Surrogate-model predictions

Formula  Space group  Case  Functional  Remark  Result
tetragonal SrTiO3  -  nearest-neighbor pair of Cu substituting for Sr and a C_Sr substitution  estimated HSE06  shallow levels aren't counted  transition level above valence band (+4/+3) 0.32 eV
monoclinic ZrO2  -  N_O-V_Zr pair  ML-estimated HSE06  shallow levels aren't counted  thermodynamic +4/+3 level above the valence band 0.42 eV
silicon  -  nearest-neighbour configuration of a single Si vacancy and an extra Na atom between lattice sites  ML-predicted HSE06  shallow levels aren't counted  E(0/-1) − E_VBM 0.69 eV
zinc-blende ZnS  F-43m  P on Zn's site next to Si on Zn's site  surrogate HSE06  shallow levels aren't counted  (+1/-1) level measured from the valence band maximum 2.83 eV
4H-silicon carbide  P6<sub>3</sub>mc  substitutional vanadium impurity at the Si site next to a substitutional As impurity at the C site  ML-HSE  shallow levels aren't counted  (+2/+1) thermodynamic transition level above the valence band edge 0.66 eV
HfZrO4  Pc  nearest-neighbour configuration of one P atom in place of a host O atom and the F-on-O substitution, an ordered alloy  ML-HSE06  shallow levels aren't counted  transition level above valence band (+4/+2) 2.3 eV
hexagonal La2O3  -  C on O's site next to a vacancy of O  ML-predicted HSE06  shallow levels aren't counted  transition level above valence band (+6/+4) 2.65 eV
CaF2  Fm-3m  single Mg atom replacing Ca as a nearest neighbour of Zn substituting for Ca  ML-predicted HSE06  shallow levels aren't counted  position of the 0/-2 level above the VBM 8.08 eV
fluorite CeO2  -  nearest-neighbour pair of one Mg atom in place of a host Ce atom and the Mg_Ce substitutional defect  ML-predicted HSE06  shallow levels aren't counted  +1/0 charge-state transition energy above the VBM 0.63 eV
α-quartz SiO2  -  C substituting for O adjacent to one Lu atom in place of a host Si atom  ML-estimated HSE06  shallow levels aren't counted  transition level above valence band (+1/0) 3.88 eV
monoclinic HfO2  -  Ti on the Hf sublattice in the first coordination shell of interstitial H  estimated HSE06  shallow levels aren't counted  ε(0/-2) − E_V 4.39 eV
wurtzite GaN  -  P_Ga-V_Ga complex  ML-estimated HSE06  shallow levels aren't counted  energy of the +1/0 transition above the valence band top 1.16 eV